Estimated by a model fitted to DFT

We ran ML-predicted HSE06 on Ca substituting for Al with the Li_i defect as its nearest neighbour in alpha-Al2O3 (space group R-3c) and found that its binding energy for E_F pinned at the conduction band's bottom is 0.18 eV.